Formula	Space group	Method	Remark	ω_max(Γ) [cm⁻¹]
NaYGaSbO6	Pc	ML-r2SCAN+rVV10	without LO-TO splitting	754
AgNb₄S₈	R3m	ML-r2SCAN+rVV10	without LO-TO splitting	413
LiZnAs	P4/nmm	ML-r2SCANh	without LO-TO splitting	340
In₄Ba₂MoSi₂O₉	I4/mmm	ML-r2SCANh	without LO-TO splitting	969
LiHoCdP₂	P2/m	ML-r²SCAN	without LO-TO splitting	382
Co₂Sb₂O₅	P1̄	ML-r2SCAN+U	without LO-TO splitting	712
Li2B2Se5	C2/c	ML-r²SCAN	without LO-TO splitting	661
MgCoIn₂F₆	Fm3̄m	ML-r²SCAN	without LO-TO splitting	467
Nb₃Si	P4₂/n	ML-r²SCAN	without LO-TO splitting	419
Ba2Ca4Sn9O24	Cm	ML-r2SCANh	without LO-TO splitting	737
CaBe(NO₄)F	P1̄	ML-r²SCAN	without LO-TO splitting	1496
MgAl₃SiP₅	Cm	ML-r2SCANh	without LO-TO splitting	503
TlCl₂	Pnna	ML-r2SCAN+rVV10	without LO-TO splitting	304
Ba₂(O₂)F₂	C2/m	ML-r²SCAN	without LO-TO splitting	880
GeWS₄	P2₁3	ML-r2SCANh	without LO-TO splitting	480
Ba2CrTaO6	I4/mmm	ML-r2SCAN+U	without LO-TO splitting	802
Th₃P₄	I4̄3d	ML-r2SCAN+rVV10	without LO-TO splitting	301
RbLiSe₂O₇	P1̄	ML-r²SCAN	without LO-TO splitting	975
Y₂O₂(TeO₃)	Aem2	ML-r2SCAN+rVV10	without LO-TO splitting	790
NaZnBi₂Sb₃	Pnma	ML-r²SCAN	without LO-TO splitting	190
K₂W₂O₇	Cmce	ML-r²SCAN	without LO-TO splitting	985
Ta₄CuAuC₂	P6₃/mmc	ML-r²SCAN	without LO-TO splitting	632
CoSbS₃	R3̄	ML-PBEsol+U	without LO-TO splitting	356
Mn₃Tl₈V₃Br₁₂F₁₄	I4/mmm	ML-r2SCAN+U	without LO-TO splitting	537
RuPt₇N₈O₄	R3̄	ML-r2SCANh	without LO-TO splitting	905
LaMn₂AlFeBO₈	Pnma	ML-r2SCAN+U	without LO-TO splitting	1096
NbCu2	Fd-3m	ML-r²SCAN	without LO-TO splitting	310
BaScIn2CuS5	P-1	ML-r²SCAN	without LO-TO splitting	330
Pr4Ho6Te5O10	P-4m2	ML-r²SCAN	without LO-TO splitting	588
VFeRuGa	F4̄3m	ML-r²SCAN	without LO-TO splitting	272
CaVAsO₆	Pmn2₁	ML-r²SCAN	without LO-TO splitting	871
CuMgTiO₄	Imma	ML-r2SCAN+U	without LO-TO splitting	699